compound	method	remark	result
Ca0.78P0.17Zr0.05O1.305 glass	ML-r2SCAN+rVV10	a learned potential made the glass	density 3.15 g/cm³
In0.4375Al0.5625As/AlAs0.5Sb0.5 on GaP0.3125Sb0.6875(001)	ML-HSE06 with spin–orbit coupling	this method failed a lab check	hole barrier from the first layer into the second -0.25 eV